Approximate values from a learned model for real and hypothetical materials (not simulated directly).

MgAl2Se4 (Fd-3m), at T = 300 K by ML-r2SCAN+rVV10 => isotopically pure lattice thermal conductivity 7.0 W/(m K)
amorphous Hf20.5Y6.4Nb4.4Zr2.4O66.3 by ML-r2SCAN+rVV10 (remark: a learned potential made the glass) => Young's modulus 134 GPa
Rb3LaNp2Te6 (C2/m), La vacancy defect by ML-HSE (remark: further charges may be stable) => transition level above valence band (+1/0) 0.34 eV
BeGaCrSe4 (C2/c) by ML-HSE => predicted band gap 1.29 eV